Estimated by a model fitted to DFT

formula  functional  remark  work of separation [J/m2]
C2/m BiSe2(100) on Fm-3m RbBr(110)  surrogate r2SCAN+rVV10  -  0.36
Pt₅Se₄ (001) (P2₁/c) on top of Hf₅Te₄ (100) (I4/m)  surrogate r2SCAN+rVV10  -  0.9
VRh₃ (100) (Pm3̄m) on top of Pd₇Se₂ (001) (P2₁/c)  surrogate r2SCAN+rVV10  -  4.03
NaYS₂ (0001) (R3̄m) on top of HfO₂ (101̄) (P2₁/c)  surrogate r2SCAN+rVV10  -  0.56
Zr₃AlN (021) (Cmcm) on top of CsPbBr₃ (100) (Pm3̄m)  surrogate r2SCAN+rVV10  this method failed a lab check: work of separation  1.8
HfRu (110) (Pm3̄m) on top of ScSi (010) (Cmcm)  surrogate r2SCAN+rVV10  -  2.67
Fm-3m TaN(100) on P4/mmm CoPt(001)  surrogate r2SCAN+rVV10  -  3.82
P2/c InNbO4(110) on Ia-3 Dy2O3(110)  surrogate r2SCAN+rVV10  -  2.81